# ML estimates for real and hypothetical materials

Calculations on K3O8Sc3Tc (R-3m) with ML-r2SCAN shifted to the HSE06 gap yield an ideal PCE at 0.5 μm absorber thickness (direct transitions only) of 0.8 %.

Calculations on calcium substituting for potassium in As2InK2Li (Cmce) with ML-DD-RSH-CAM (remark: further charges may be stable) yield a donor level (+/0) below E_c of 0.04 eV.

Calculations on GaSSi (R-3) with ML-r2SCAN+rVV10 yield a volume of 21.9 Å3/atom.

With ML-r2SCAN shifted to the HSE06 gap, we obtain for BaO6Sb2Te (P21/c) an absorption threshold for vertical transitions at α = 1 μm⁻¹ of 3.96 eV.

With ML-r2SCAN shifted to the HSE06 gap, we obtain for F6SeSr (R-3) a refractive index n (λ = 589 nm) of 1.63.

With ML-r2SCAN+U and HSE06, we obtain for CCoK3O7P (P21) a maximum longitudinal piezoelectric voltage coefficient g_33* of 28 mV m/N.

Calculations on F6HfMn (R-3) with ML-r2SCAN+U shifted to the HSE06 gap yield an absorption threshold for vertical transitions at α = 1 μm⁻¹ of 6.85 eV.

Calculations on CeN2PaSb (I4mm) with ML-r²SCAN yield a cohesive energy of 6.20 eV atom⁻¹.

Calculations on AsBiNi5Pt5Sn2 (Fm-3m) with ML-r²SCAN yield an inverse volume compressibility of 178 GPa.

Calculations on HfLi2O6Te (Pnn2) with ML-r2SCAN shifted to the HSE06 gap yield a n (E ∥ c, λ = 589 nm) of 1.90.

Calculations on Cu11O26P6 (P-1) with ML-r²SCAN yield a ratio of bulk modulus to shear modulus of 2.05.

With ML-r2SCAN+rVV10, we obtain for C5H8Zr4O4 (Cc) a transverse elastic wave velocity v_t of 3.02 km s⁻¹.